Predictions of a model fitted to DFT for materials that may not exist (not simulated directly).

| formula | symmetry | system | theory | remark | result |
|---|---|---|---|---|---|
| NbAs (001) on top of CaZn2P2 (0001) | - | - | ML-r²SCAN+rVV10 | this method failed a lab check | W_sep 2.6 J/m² |
| barium thulium telluride BaTm2Te4 | #70 | vacancy on the Te sublattice | ML-DD-RSH-CAM | further charges may be stable; 4f levels left out | acceptor ionization energy (0/-1) 2.1 eV |
| Ir(001) on LaAlO3(10−10) (rhombohedral perovskite structure) | - | - | ML-r²SCAN+rVV10 with HSE06 band edges | - | n-type Schottky barrier height 2.6 eV |
| strontium cobalt ruthenium oxide SrCoRuO6 | #55 | - | ML-r²SCAN+U | - | predicted energy band gap 0.2 eV |
| lithium scandium germanide LiScGe | #189 | - | ML-HSE06 | - | predicted energy band gap 0.0 eV |
| Pt (110) on top of CdTe (111)B | - | - | ML-r²SCAN+rVV10 | this method failed a lab check | W_sep 2.3 J/m² |
| Co5ZnSi | C2/m | - | ML-r2SCAN | - | incompressibility 184 GPa |
| K3Li6Zn2SiPd3 | Cm | - | ML-r2SCAN | - | shear modulus of elasticity 8 GPa |
| radium iron uranium sulfide Ra3FeUS6 | #167 | 300 K | ML-r²SCAN+rVV10 | - | isotopically pure lattice thermal conductivity 1.5 W m⁻¹ K⁻¹ |
| single-layer MoTe2/Pt3Sn (111) | - | - | ML-r²SCAN+rVV10 | - | work of adhesion W_adh for rigid separation 1.1 J/m² |
| AlRe3O12 | R3m | - | ML-r2SCAN | - | incompressibility 24 GPa |
| melt-quenched amorphous Te0.63Ba0.28La0.09O1.68 | - | - | ML-r2SCAN | a learned potential made the glass | DC dielectric constant 15 |
| CaAl2Se2S2 | #66 | - | ML-r2SCAN | - | static dielectric constant κ 11 |
| β-(AlxGa1−x)2O3 (x = 0.375)/β-(AlxGa1−x)2O3 (x = 0.75) heterojunction (substrate: β-In0.25Ga1.75O3(010)) | - | - | an ML model of a dielectric-dependent hybrid + SOC | this method failed a lab check | electron barrier from the first layer into the second layer 0.7 eV |
| Er2Pt on Cd2SeTe (001) | - | - | ML-r2SCAN | - | interfacial energy γ -1.2 J/m² |
| amorphous Ta0.7Er0.3O2.2 on top of 4H-SiC | - | - | ML-r²SCAN with hybrid band edges | a learned potential made the glass; this method failed a lab check; 4f levels left out | electron barrier height 0.3 eV |